A fitted model's guesses for possibly hypothetical materials (not first-principles results):

We ran ML-r²SCAN on Sr₃LaSi₈ (strontium lanthanum silicide) (space group P4̄m2, no. 115) and found that its predicted band-gap energy is 0.00 eV. When Mn₂FeCo₄Ni₃ intermetallic (space group C2/m, no. 12) is calculated with ML-r²SCAN, the predicted band-gap energy is 0.00 eV. When NbH₆C₂O₂Br₃ (space group P1̄, no. 2) is calculated with ML-r²SCAN+rVV10, the predicted band-gap energy is 2.22 eV. When Co₂PPdTe₅ (space group P1, no. 1) is calculated with ML-r²SCAN+rVV10, the predicted band-gap energy is 0.00 eV. When AgAuZn₁₄ intermetallic (space group Pmna, no. 53) is calculated with ML-r²SCAN, the predicted band-gap energy is 0.00 eV. We ran ML-r²SCAN on Cu₂P₄ScYZn₂ (space group P3m1, no. 156) and found that its predicted band-gap energy is 0.00 eV. When GeInS₃Y (space group Pnma, no. 62) is calculated with ML-r²SCAN+rVV10, the predicted band-gap energy is 0.85 eV. When CaHfAs2 (space group R-3m) is calculated with ML-r²SCAN+rVV10, the predicted band-gap energy is 0.00 eV. We ran ML-r²SCAN+rVV10 on Li26MgBi9 (space group P63/mcm) and found that its predicted band-gap energy is 0.00 eV. We ran ML-r²SCAN on C₂SbV₄Zn (space group P6̄m2, no. 187) and found that its predicted band-gap energy is 0.00 eV. When GeSc₂Se (space group Cmcm, no. 63) is calculated with ML-r²SCAN, the predicted band-gap energy is 0.00 eV. We ran ML-r²SCAN+rVV10 on In₂NiSc₁₈Se₆Te₇ (space group Fd3̄m, no. 227) and found that its predicted band-gap energy is 0.00 eV. We ran ML-r²SCAN on Mo4FeSi2 (space group C2) and found that its predicted band-gap energy is 0.00 eV. When GeTeSe3S (space group Cm) is calculated with ML-r²SCAN, the predicted band-gap energy is 0.98 eV. We ran ML-TASK on B₂HoN₄Y (space group P1̄, no. 2) (remark: 4f levels left out) and found that its predicted band-gap energy is 3.59 eV. We ran ML-r²SCAN on Rh2AuGa3 (space group Cmmm) and found that its predicted band-gap energy is 0.00 eV. We ran ML-r²SCAN+U on Li₅Ni₂O₁₀RuSc₂ (space group C2, no. 5) and found that its predicted band-gap energy is 1.33 eV. We ran ML-r²SCAN on Ir₂NbNiSi₇V₂ (space group P4/nmm, no. 129) and found that its predicted band-gap energy is 0.00 eV. We ran ML-r²SCAN on AlMo₃N₅ (aluminum molybdenum nitride) (space group P2₁, no. 4) and found that its predicted band-gap energy is 0.00 eV. We ran ML-r²SCAN+U on Br₂Cl₄Tl₂U (space group C2/m, no. 12) and found that its predicted band-gap energy is 1.75 eV. When MgAg₄Al intermetallic (space group Amm2, no. 38) is calculated with ML-r²SCAN, the predicted band-gap energy is 0.00 eV. When BiCa₂GePt₂S₆ (space group Cmc2₁, no. 36) is calculated with ML-r²SCAN+rVV10, the predicted band-gap energy is 0.00 eV. When Na₂BiAcF₈ (sodium bismuth actinium fluoride) (space group Pmmm, no. 47) is calculated with ML-r²SCAN, the predicted band-gap energy is 5.47 eV. We ran ML-r²SCAN on Ge16Mo8C3N21 (space group R-3m) and found that its predicted band-gap energy is 0.00 eV.